Formula & Functional & Remark & Work of separation (WoS) [J/m^2] \\
\hline
Pna2$_{1}$ MgSiN$_{2}$(010) deposited on F$\bar{4}$3m CdTe(110) & ML-r2SCAN+rVV10 & this method failed a lab check & 0.52 \\
P6/mmm LaCu$_{2}$(0001) deposited on Fm$\bar{3}$m CsF(110) & ML-r2SCAN+rVV10 & this method failed a lab check & 0.63 \\
Fm$\bar{3}$m Au(111) deposited on I4$_{1}$/amd WB(001) & ML-r2SCAN+rVV10 & this method failed a lab check & 2.62 \\
Fm$\bar{3}$m SrSe(100) deposited on P$\bar{3}$m1 La$_{2}$O$_{3}$(0001) & ML-r2SCAN+rVV10 & this method failed a lab check & 0.63 \\
P6$_{3}$/mmc BN(0001) deposited on Pnma MoO$_{3}$(100) & ML-r2SCAN+rVV10 & this method failed a lab check & 0.23 \\
P6$_{3}$/mmc Tc(10$\bar{1}$0) deposited on I$\bar{4}$3m Pd$_{16}$S$_{7}$(110) & ML-r2SCAN+rVV10 & this method failed a lab check & 3.97 \\
I4/mcm CuAl2(211) on P21/m Bi2In4S9(001) & ML-r2SCAN+rVV10 & this method failed a lab check & 1.24 \\
Pm-3m YbHg(111) on Im-3m W(111) & ML-r2SCAN+rVV10 & this method failed a lab check & 3.17 \\
P213 RhSi(111) on C2/m NiPS3(001) & ML-r2SCAN+rVV10 & this method failed a lab check & 0.95 \\
P21/m HfTe3(001) on Im-3m W(110) & ML-r2SCAN+rVV10 & this method failed a lab check & 1.84 \\
Fm$\bar{3}$m CaS(100) deposited on Cmcm InI(111) & ML-r2SCAN+rVV10 & this method failed a lab check & 0.48 \\
Fd-3m ZnGa2O4(111) on I-42d CuInS2(103) & ML-r2SCAN+rVV10 & this method failed a lab check & 2.06 \\